Machine-learning estimates, not calculations

1. I4/mcm W5Si3(101) on P-3m1 Ta2C(0001): surrogate r²SCAN+rVV10 ideal work of separation 5.08 J m-2